double-layer TaMnS3 by ML-r2SCAN+rVV10 (remark: this method failed a lab check) => W_sep 0.338 J/m²